{"compound": "Na2YScTe4", "space_group": "C2/c", "method": "ML-r2SCAN+SOC", "CB spin-splitting coefficient α [eV Å]": 0.0000}
{"compound": "Al3P2", "space_group": "Pnma", "method": "ML-DFT-r2SCAN", "reflectivity at 633 nm [%]": 41.6}
{"compound": "PtTa2", "space_group": "I4/mmm", "method": "ML-DFT-r2SCAN", "reflectivity at 633 nm [%]": 57.8}
{"compound": "Au8SnInMg6Sr2Ba2", "space_group": "P-4m2", "method": "ML-DFT-r2SCAN", "Fermi-level density of states [per eV per atom]": 0.447}